Estimates for ideal, clean interfaces

* Au (100) (Fm-3m)/Ni3Se2 (11-20) (R32) junction: ML-predicted r²SCAN+rVV10 work per unit area to separate the interface into two free surfaces 2.6 J/m²
* Ti2N (110) (P42/mnm)/Ag (111) (Fm-3m) junction: ML-predicted r²SCAN+rVV10 work per unit area to separate the interface into two free surfaces 2.6 J/m²
* CdAs2 (110) (I4122)/CuAlTe2 (110) (I-42d) junction: ML-predicted r²SCAN+rVV10 work per unit area to separate the interface into two free surfaces 0.6 J/m²
* Fm-3m TaN(100) on C2/m CuAl(11-2): ML-predicted r²SCAN+rVV10 work per unit area to separate the interface into two free surfaces 2 J/m²
* LaRu2 (110) (Fd-3m)/Rb2CaH4 (001) (I4/mmm) junction: ML-predicted r²SCAN+rVV10 (remark: this method failed a lab check: work of separation) work per unit area to separate the interface into two free surfaces 1.1 J/m²
* Co2FeAl (100) (Fm-3m)/Ba3SnO (100) (Pm-3m) junction: ML-predicted r²SCAN+rVV10 work per unit area to separate the interface into two free surfaces 2.4 J/m²
* Fe3C (010) (Pnma)/Ti2GaN (0001) (P63/mmc) junction: ML-predicted r²SCAN+rVV10 work per unit area to separate the interface into two free surfaces 4.9 J/m²
* Bi2O2Te (103) (I4/mmm)/LaCuO2 (01-12) (R-3m) junction: ML-predicted r²SCAN+rVV10 work per unit area to separate the interface into two free surfaces 0.8 J/m²
* KH (100) (Fm-3m)/Sm2O2Te (101) (I4/mmm) junction: ML-predicted r²SCAN+rVV10 work per unit area to separate the interface into two free surfaces 0.6 J/m²
* Ta2C (0001) (P-3m1)/ScS (100) (Fm-3m) junction: ML-predicted r²SCAN+rVV10 work per unit area to separate the interface into two free surfaces 2.4 J/m²
* Ta2AlC (0001) (P63/mmc)/PdGe (011) (Pnma) junction: ML-predicted r²SCAN+rVV10 work per unit area to separate the interface into two free surfaces 3.6 J/m²
* Re (0001) in contact with spinel-structured MgAl2O4 (001): ML-predicted r²SCAN+rVV10 (remark: this method failed a lab check: a work of adhesion's change between two substrates) reversible work per unit area to separate the interface into two free surfaces 0.9 J/m²
* Pm-3m NbIr3(100) on P63/m Nb3Te4(10-10): ML-predicted r²SCAN+rVV10 work per unit area to separate the interface into two free surfaces 2.6 J/m²
* V6Si5 (010) (Ibam)/SrWO4 (112) (I41/a) junction: ML-predicted r²SCAN+rVV10 (remark: this method failed a lab check: work of separation) work per unit area to separate the interface into two free surfaces 1.3 J/m²
* Tb (0001) (P63/mmc)/Nb (100) (Im-3m) junction: ML-predicted r²SCAN+rVV10 work per unit area to separate the interface into two free surfaces 3.1 J/m²
* Ti5Si4 (001) (P41212)/Ti3AlC (100) (Pm-3m) junction: ML-predicted r²SCAN+rVV10 work per unit area to separate the interface into two free surfaces 3.6 J/m²
* Cr (110) (Im-3m)/TlBiS2 (0001) (R-3m) junction: ML-predicted r²SCAN+rVV10 (remark: this method failed a lab check: work of separation) work per unit area to separate the interface into two free surfaces 0.6 J/m²
* Sr2Nb5O9 (001) (P4/mmm)/BaZrO3 (100) (Pm-3m) junction: ML-predicted r²SCAN+rVV10 (remark: this method failed a lab check: work of separation) work per unit area to separate the interface into two free surfaces 2.7 J/m²
* YMg (111) (Pm-3m)/TmMg (110) (Pm-3m) junction: ML-predicted r²SCAN+rVV10 work per unit area to separate the interface into two free surfaces 1.9 J/m²
* Ti (0001) (P63/mmc)/Ta2Si (112) (I4/mcm) junction: ML-predicted r²SCAN+rVV10 work per unit area to separate the interface into two free surfaces 4.8 J/m²
* AgScO2 (11-20) (R-3m)/LiCl (100) (Fm-3m) junction: ML-predicted r²SCAN+rVV10 work per unit area to separate the interface into two free surfaces 0.6 J/m²
* Al (111) in contact with Co-terminated FeSi-structured CoSi (111): ML-predicted r²SCAN+rVV10 (remark: this method has passed no lab check, and failed one on pairs that react) reversible work per unit area to separate the interface into two free surfaces 2.7 J/m²
* KPrS2 (0001) (R-3m)/AgInSe2 (101) (I-42d) junction: ML-predicted r²SCAN+rVV10 work per unit area to separate the interface into two free surfaces 0.4 J/m²
* AlB2 (10-12) (P6/mmm)/Ni3P (110) (I-4) junction: ML-predicted r²SCAN+rVV10 work per unit area to separate the interface into two free surfaces 2.8 J/m²